Q: What does ML-HSE06 hybrid DFT give for Pb3HfMo2O9 in Pmm2?
A: The reflectance below the gap is 0.195.

Q: What does ML-r2SCAN meta-GGA give for In6TeO12 in C2/c?
A: The reflectance below the gap is 0.125.